Approximate values: calculated results with some random noise added.

Using approximate HSE06 hybrid DFT, we find that the metastable (3+/2+) thermodynamic transition level below the conduction band edge for Al on Zn's site next to a vacancy of O in InGaZnO4 (P2/m, an ordered alloy) is 1.25 eV.
The conduction band step from GaSe to SnSe obtained with approximate r²SCAN+rVV10 with HSE06 band edges for SnSe on GaSe is about -0.02 eV.
Applied to the P-for-Si substitution at plane 5, site 1 (4-fold coordinated by Si) in a-Hf$_{0.50}$Si$_{0.50}$-on-Si contact sample 2, approximate r²SCAN (VASP, relaxed) gives the E$_{seg}$ (bulk → site) as -0.27 eV.
Approximate r²SCAN (Ansatz, on VASP's structure, k points: 4) | S in a void of the film (site 1, with 1 Ti, 3 Ge and 2 Si as neighbours) at a contact of amorphous Ti0.50(Si,Ge)0.50 on Si0.5Ge0.5, sample 3 | E$_{seg}$ (bulk → site) | about -2.37 eV
If you need the valence band step from CdSe to Ca$_2$AsI for the Ca$_2$AsI(0001) [R$\bar{3}$m]/CdSe(0001)A [P6$_3$mc] interface, approximate r²SCAN+rVV10 with HSE06 band edges gives about 2.47 eV.
The entry for the Al-for-Si substitution at plane 2, site 2 (4-fold coordinated by Si) in a-Ti$_{0.33}$Si$_{0.67}$-on-Si contact sample 4 records the approximate HSE06 (VASP, unrelaxed, k points: 2) electron injection barrier shift as 0.62 eV.
Approximate r2SCAN meta-GGA | the largely disordered Zr$_3$Pt–Al$_2$O$_3$ interface, interfacial oxygen 4.5 nm⁻² (remark: a learned potential made the glass) | unrelaxed work of adhesion | 3.1 J m-2
The approximate r2SCAN meta-GGA number for the 3D migration barrier of interstitial Cu (Cu$_{i}$) diffusion in magnesia (singly positive) is 0.04 eV.
In the approximate r²SCAN+rVV10 description of P212121 GeF2(100) on P-3m1 MgI2(01-11), the work of separation per unit area is 0.03 J m-2.
What does approximate HSE06 hybrid DFT give for the binding energy of the complex for neutral defects (energy released on pairing) of La on Zr's site next to N on O's site in monoclinic ZrO2 (P21/c)? about 1.8 eV.
Entry for a Mg substitutional on Zr adjacent to a Ca substitutional on Zr (Mg$_{Zr}$–Ca$_{Zr}$) in monoclinic zirconium oxide (P2$_1$/c, #14) (remark: the host may rearrange around Ca_Zr–Mg_Zr(0); the host may rearrange around Ca_Zr–Mg_Zr(-1)): approximate HSE06 hybrid DFT (0/-) thermodynamic transition level below the conduction band edge = 3.9 eV.
Estimated upper-bound migration barrier for 3D percolation for Va$_{O}$-mediated Cl$_{O}$ diffusion in monoclinic zirconium oxide (triply positive) (approximate r2SCAN meta-GGA): 2.25 eV.
At the approximate r2SCAN meta-GGA level, the lowest energy found relative to the nearest-neighbour configuration for defects 3.16 Å apart in charge state -1 for a vacant Be site adjacent to a F substitutional on O (Va$_{Be}$–F$_{O}$) in alpha-beryllia is about 1.16 eV.
Q: What is the approximate HSE06 + spin-orbit coupling valence band step from In$_{0.625}$Al$_{0.375}$Sb to In$_{0.875}$Ga$_{0.125}$Sb for the junction between InGaSb (87.5% In) and InAlSb (62.5% In) on a (110) InAs$_{0.3125}$Sb$_{0.6875}$ substrate? A: about -0.04 eV.
Within the approximate r2SCAN meta-GGA approximation, the metastable (0/-) thermodynamic transition level above the valence band edge for a Si substitutional on Hf adjacent to a Mg substitutional on Hf (Si$_{Hf}$–Mg$_{Hf}$) in ordered Hf$_{0.5}$Zr$_{0.5}$O$_2$ (Pc, #7, modeled as an ordered alloy) (remark: the host may rearrange around Mg_Hf–Si_Hf(0)) takes the value 1.09 eV.
Our approximate r²SCAN (VASP, on a learned potential's structure, grain ang: 13.5, mesh ang: 32, relaxed ang: 10) estimate of the GB segregation energy E$_{seg}$ per defect for a Σ3 (110) twist grain boundary in Cu with a vacancy at the loose site is -0.19 eV.
According to approximate r2SCAN meta-GGA, the binding energy of the complex for Sn$_{Si}^{0}$ + O$_{i}^{0}$ -> (Sn$_{Si}$-O$_{i}$)$^{0}$ (energy released on pairing) for the O self-interstitial adjacent to a Sn substitutional on Si (O$_{i}$–Sn$_{Si}$) in α-quartz silicon dioxide (P3$_2$21, #154) equals about 0.02 eV.
In approximate r²SCAN+rVV10 with HSE06 band edges, the conduction band step from PtSe$_2$ to HfNI associated with the HfNI/PtSe$_2$ vdW heterojunction is about -0.10 eV.
